Estimated by a model fitted to DFT

TiAl(101) on Ta-ended TaN(10−11) (tungsten carbide structure) was studied in surrogate r²SCAN+rVV10 (remark: this method has passed no lab check, and failed one on pairs that react), where its work of separation equals 3.91 J/m². Within surrogate r²SCAN+rVV10, Cmcm ScGe(001) deposited on Pm-3m YB6(111) is found to have a work of separation of 1.8 J/m². Within surrogate r²SCAN+rVV10, P63/mmc Zn(0001) deposited on P4/mcc TaTe4(100) is found to have a work of separation of 0.49 J/m². LaPO4(001) with a TiN(001) overlayer was studied in surrogate r²SCAN+rVV10 (remark: this method failed a lab check: a work of adhesion's change between two substrates), where its work of separation equals 0.88 J/m². Within surrogate r²SCAN+rVV10, P6/mmm HfB2(0001) on I4/mcm Cr5B3(101) is found to have a work of separation of 5.84 J/m². Within surrogate r²SCAN+rVV10, Immm Nb3B4(001) deposited on I-42d AgGaSe2(110) (remark: this method failed a lab check: work of separation) is found to have a work of separation of 2.52 J/m². Im-3m Fe(110) on F-43m InP(111)A was studied in surrogate r²SCAN+rVV10 (remark: this method failed a lab check: work of separation), where its work of separation equals 2.67 J/m². Fm-3m HfC(100) deposited on R-3m RbPrSe2(10-11) was studied in surrogate r²SCAN+rVV10 (remark: this method failed a lab check: work of separation), where its work of separation equals 0.37 J/m². I4/mcm Ni2B(101) deposited on Pbcn V2C(010) was studied in surrogate r²SCAN+rVV10, where its work of separation equals 4.8 J/m². Within surrogate r²SCAN+rVV10, P63/mmc Zr(10-10) deposited on F-43m ZnS(100) (remark: this method failed a lab check: work of separation) is found to have a work of separation of 2.81 J/m². Within surrogate r²SCAN+rVV10, Fd-3m ZnCr2O4(100) on Ima2 Ba2In2O5(100) is found to have a work of separation of 3.49 J/m². Pbam Ru5Si3(100) deposited on Fm-3m Ir(100) was studied in surrogate r²SCAN+rVV10, where its work of separation equals 5.42 J/m². Pm-3m ErMg(100) deposited on R-3m RbSmO2(10-14) was studied in surrogate r²SCAN+rVV10 (remark: this method failed a lab check: work of separation), where its work of separation equals 1.72 J/m². Fm-3m ZrN(100) deposited on Imm2 Cu2GeTe3(010) was studied in surrogate r²SCAN+rVV10, where its work of separation equals 1.01 J/m². P63/mmc Tl(0001) on Fm-3m SrSe(100) was studied in surrogate r²SCAN+rVV10 (remark: this method failed a lab check: work of separation), where its work of separation equals 0.49 J/m². layered boron nitride-structured BN(0001) with an Ir(111) overlayer was studied in surrogate r²SCAN+rVV10 (remark: this method failed its lab check), where its work of separation equals 0.44 J/m². Within surrogate r²SCAN+rVV10, Fm-3m Al(111) on Fd-3m ZrW2(110) is found to have a work of separation of 4.39 J/m². Within surrogate r²SCAN+rVV10, Fm-3m K2Pt(111) deposited on F-43m YNiBi(100) is found to have a work of separation of 1.05 J/m². Within surrogate r²SCAN+rVV10, I4/mmm WSi2(001) deposited on Pnma Rb2ZnCl4(001) (remark: this method failed a lab check: work of separation) is found to have a work of separation of 0.4 J/m². C2/m Pt3Si(10-1) deposited on P63/mmc LiO(0001) was studied in surrogate r²SCAN+rVV10 (remark: this method failed a lab check: work of separation), where its work of separation equals 2.93 J/m². Within surrogate r²SCAN+rVV10, P63/mmc GaS(0001) deposited on P3121 GaAsO4(0001) is found to have a work of separation of 0.34 J/m². I-42m Cu2HgGeS4(110) on P-3m1 HfS2(0001) was studied in surrogate r²SCAN+rVV10, where its work of separation equals 0.24 J/m². Within surrogate r²SCAN+rVV10, Pm-3m LuMg(100) deposited on P4/nmm WO3(001) (remark: this method failed a lab check: work of separation) is found to have a work of separation of 4.5 J/m². Fm-3m Ir(111) on P63/mmc LiO(0001) was studied in surrogate r²SCAN+rVV10 (remark: this method failed a lab check: work of separation), where its work of separation equals 1.18 J/m².